formula  symmetry  method  hole mass [m_e]
Ag13P4N10Cl3  Fm-3m  ML-r²SCAN  1.4